Machine-learning estimates, not calculations

- TiSe2(0001) with a PaAs(100) overlayer: ML-estimated r2SCAN+rVV10 W_sep 1.18 J m-2
- CdSnP2(100) with a ThTe(100) overlayer: ML-estimated r2SCAN+rVV10 (remark: this method failed a lab check: work of separation) W_sep 2.79 J m-2
- CaSO4(100) with a TiSe2(0001) overlayer: ML-estimated r2SCAN+rVV10 (remark: this method failed a lab check: work of separation) W_sep 0.26 J m-2
- LaRh(010) with a Fe3O4(100) overlayer: ML-estimated r2SCAN+rVV10 W_sep 2.17 J m-2
- Ba2Nb5O9(001) with a NbRh3(100) overlayer: ML-estimated r2SCAN+rVV10 W_sep 2 J m-2
- Rh(001) on Ta-ended Ta2N(10−11) (ε-Fe2N structure): ML-estimated r2SCAN+rVV10 (remark: this method has passed no lab check, and failed one on pairs that react) W_sep 6.02 J m-2
- R-3m GaGeTe(0001) on R-3m Sr2NI(0001): ML-estimated r2SCAN+rVV10 W_sep 0.17 J m-2
- Cs2GeF6(111) with a TaB2(0001) overlayer: ML-estimated r2SCAN+rVV10 (remark: this method failed a lab check: work of separation) W_sep 0.32 J m-2
- V2AlC(0001) with a NbB2(10-11) overlayer: ML-estimated r2SCAN+rVV10 W_sep 4.59 J m-2
- P4/mmm CuAu(001) on I41/amd BaCu2O2(001): ML-estimated r2SCAN+rVV10 (remark: this method failed a lab check: work of separation) W_sep 1.74 J m-2
- Pnma PtSi(011) on Cm ScAl3N4(010) [wurtzite (11-20)]: ML-estimated r2SCAN+rVV10 (remark: this method failed a lab check: work of separation) W_sep 2.25 J m-2
- CuAl2(101) with a Mo2N(101) overlayer: ML-estimated r2SCAN+rVV10 W_sep 4.62 J m-2